Machine-learning estimates, not calculations

Q: What does ML-estimated DFT-HSE06 give for a nearest-neighbor Y_Hf–Coᵢ pair in o-hafnium(IV) oxide (space group Pca2₁) (remark: shallow levels aren't counted)?
A: The ε(-3/-4) − Ev is 5.98 eV.

Q: What does ML-predicted DFT-HSE06 give for Ga on Si's site next to Re on Si's site in α-quartz SiO2 (space group P3221) (remark: shallow levels aren't counted)?
A: The acceptor ionization energy (0/-1) is 5.31 eV.